Zr15Hf5O37S (P1, #1) was studied in ML-r²SCAN+SOC, where its r2SCAN gap with the coupling equals 1.04 eV. copper tantalum telluride (I-42m, #121) was studied in ML-r²SCAN+SOC, where its r2SCAN gap with the coupling equals 0.94 eV.